Approximate values from a learned model for possibly hypothetical materials.

When a bilayer of PtPS is calculated with ML-r2SCAN+rVV10 (remark: this method failed a lab check), the reversible work of separation per unit interface area is 0.434 J m⁻².
We ran ML-r2SCAN+rVV10 on a bilayer of Nb₃TeI₇ (remark: this method failed a lab check) and found that its reversible work of separation per unit interface area is 0.259 J m⁻².
When bilayer CrOCl is calculated with ML-r2SCAN+rVV10 (remark: this method failed a lab check), the reversible work of separation per unit interface area is 0.238 J m⁻².
When a bilayer of SnI₂ is calculated with ML-r2SCAN+rVV10 (remark: this method failed a lab check), the reversible work of separation per unit interface area is 0.186 J m⁻².
We ran ML-r2SCAN+rVV10 on bilayer GeOBr (remark: this method failed a lab check) and found that its reversible work of separation per unit interface area is 0.210 J m⁻².
We ran ML-r2SCAN+rVV10 on a bilayer of InSiTe (remark: this method failed a lab check) and found that its reversible work of separation per unit interface area is 0.258 J m⁻².
When a bilayer of HfNCl is calculated with ML-r2SCAN+rVV10 (remark: this method failed a lab check), the reversible work of separation per unit interface area is 0.251 J m⁻².
When a bilayer of Ca₂CuO₂Br₂ is calculated with ML-r2SCAN+rVV10 (remark: this method failed a lab check), the reversible work of separation per unit interface area is 0.274 J m⁻².